Estimated by a model fitted to DFT

Formula & Symmetry & Case & Functional & Remark & Result \\
\hline
monoclinic HfO2 & - & substitutional Ag on the Hf site and an extra Ni atom between lattice sites on neighbouring sites & ML-predicted HSE06 & - & charge-neutral pair binding energy 5.33 eV \\
cuprite Cu2O & - & S_O-Si_O pair & estimated HSE06 & - & energy released by the reaction S_O(+1) + Si_O(0) + h⁺ → S_O–Si_O(+2) 0.63 eV \\
α-Al2O3 & - & complex of B replacing an Al atom and P in place of one O atom & estimated HSE06 & shallow levels aren't counted & transition level above valence band (0/-1) 3.66 eV \\
Si-I & - & complex of N replacing a Si atom and a Cu_i interstitial & estimated HSE06 & - & equilibrium binding energy at the conduction band's bottom 1.4 eV \\
diamond & - & nitrogen on the carbon site next to a Si_C substitution & estimated HSE06 & - & stabilization energy of the pair in N_C(+1) + Si_C(0) → N_C–Si_C(+1) 1.14 eV \\
WS2 & P63/mmc & migration of interstitial hafnium, bulk 2H, charge +4 & ML-r2SCAN & - & kinetic barrier to long-range diffusion 1.57 eV \\
h-BN & P63/mmc & 1NN complex of F at a site normally held by N with the Li_i defect & ML-HSE06 & - & binding energy of the +3 complex -2.23 eV \\
4H-SiC & P63mc & Sc at a site normally held by Si as a nearest neighbour of the H interstitial & ML-predicted HSE06 & - & binding energy for Sc_Si(-1) + H_i(-1) → Sc_Si–H_i(-2) -0.02 eV \\